# Estimates from a network trained on simulations for known or invented materials (not first-principles results)

Compound  Space group  Functional  Estimated band gap [eV]
InV3UBr13O  P1  ML-HSE  1.69
SrCsF3  Cmcm  ML-DD-RSH-CAM with spin-orbit coupling  11.10
V3TaKr4F28  P1  ML-DD-RSH-CAM with spin-orbit coupling  7.41
Li2ThO3  Cmc21  ML-HSE06+D3  5.80